Machine-learning estimates, not calculations

According to ML-predicted hybrid DFT (HSE06), a zinc-for-silicon substitution adjacent to antisite silicon on the carbon sublattice in 4H-silicon carbide (remark: shallow levels aren't counted) has a transition level ε(-/2-) measured from the VBM of 2.11 eV.
According to ML-DFT (r2SCAN), Pt migration by the interstitial mechanism in ZrO2 in P42/nmc (tetragonal, charge +1) has a migration barrier of 1.77 eV.
At the estimated hybrid DFT (HSE06) level, Re on Hf's site next to W on Hf's site in monoclinic HfO2 in P21/c (remark: shallow levels aren't counted) shows a transition level ε(0/-) measured from the VBM of 4.64 eV.
According to estimated hybrid DFT (HSE06), an aluminum-vacancy complex in diamond cubic silicon in Fd-3m (remark: shallow levels aren't counted) has a transition level ε(-/2-) measured down from the CBM of 0.06 eV.
At the estimated hybrid DFT (HSE06) level, a silicon vacancy adjacent to an yttrium-for-silicon substitution in α-quartz silica shows an Eb (positive if bound) for neutral defects of 3.55 eV.
At the estimated hybrid DFT (HSE06) level, an interstitial potassium atom adjacent to a silicon-for-aluminum substitution in sapphire (alumina) shows an Eb (positive if bound) for Si_Al⁻ + K_i⁻ → (Si_Al–K_i)²⁻ of 2.37 eV.
At the ML-predicted hybrid DFT (HSE06) level, migration of the gallium interstitial in rutile germanium dioxide (charge state +3) shows a migration barrier of 0.28 eV.
At the ML-hybrid DFT (HSE06) level, a manganese-for-hafnium substitution adjacent to a gallium-for-hafnium substitution in ordered Hf0.5Zr0.5O2 in Pc (ordered alloy phase) shows an Eb (positive if bound) for Ga_Hf⁻ + Mn_Hf³⁻ → (Ga_Hf–Mn_Hf)⁴⁻ of -0.2 eV.
According to ML-estimated hybrid DFT (HSE06), an interstitial manganese atom adjacent to a boron-for-gallium substitution in wurtzite gallium nitride has an Eb (positive if bound) for B_Ga⁰ + Mn_i³⁺ → (B_Ga–Mn_i)³⁺ of 1.45 eV.
At the ML-hybrid DFT (HSE06) level, an interstitial nitrogen atom adjacent to a carbon-for-gallium substitution in 3C-gallium phosphide (remark: shallow levels aren't counted) shows a transition level ε(0/-) measured from the VBM of 2.04 eV.
According to ML-hybrid DFT (HSE06), a potassium-for-gallium substitution adjacent to antisite gallium on the oxygen sublattice in β-gallium oxide (remark: shallow levels aren't counted) has a transition level ε(-/2-) measured from the VBM of 4.09 eV.
At the ML-estimated DFT (r2SCAN) level, Cu migration by the vacancy mechanism in TiO2 in P42/mnm (rutile, on Ti's site, paired with a vacancy of Ti, charge -6) shows a migration barrier of 1.49 eV.
According to surrogate hybrid DFT (HSE06), a substitutional oxygen impurity adjacent to a substitutional nitrogen impurity in diamond (carbon) has an Eb (positive if bound) for Fermi level in the middle of the gap of 2.95 eV.
According to surrogate hybrid DFT (HSE06), an interstitial cobalt atom adjacent to a fluorine-for-oxygen substitution in B4 zinc oxide has an Eb (positive if bound) for Fermi level in the middle of the gap of -0.55 eV.
At the surrogate hybrid DFT (HSE06) level, an oxygen-for-nitrogen substitution adjacent to a boron-for-aluminum substitution in w-aluminum nitride shows an Eb (positive if bound) for Fermi level at the valence band maximum of 0.19 eV.
At the surrogate hybrid DFT (HSE06) level, an interstitial hydrogen atom adjacent to an iodine-for-oxygen substitution in α-tin monoxide in P4/nmm shows an Eb (positive if bound) for Fermi level in the middle of the gap of -0.09 eV.
According to estimated hybrid DFT (HSE06), an interstitial nitrogen atom adjacent to an aluminum-for-gallium substitution in zinc-blende gallium antimonide (remark: shallow levels aren't counted) has a transition level ε(+/-) measured from the VBM of 0.16 eV.
According to estimated hybrid DFT (HSE06), As on Ga's site next to Li on Ga's site in zinc-blende GaAs in F-43m (remark: shallow levels aren't counted) has a transition level ε(0/-) measured from the VBM of 1.06 eV.
At the surrogate hybrid DFT (HSE06) level, Cu on Ge's site next to vanadium (V, which isn't a vacancy) on Ge's site in diamond-cubic Ge in Fd-3m (remark: shallow levels aren't counted) shows a transition level ε(0/2-) measured down from the CBM of 0.41 eV.
At the ML-predicted hybrid DFT (HSE06) level, an interstitial copper atom adjacent to a silicon-for-indium substitution in bixbyite indium oxide shows an Eb (positive if bound) for Si_In⁺ + Cu_i⁺ → (Si_In–Cu_i)²⁺ of 0.36 eV.
According to surrogate hybrid DFT (HSE06), antisite silicon on the nitrogen sublattice adjacent to antisite nitrogen on the oxygen sublattice in sinoite (disilicon dinitride oxide) (remark: shallow levels aren't counted) has a transition level ε(-/2-) measured from the VBM of 3.54 eV.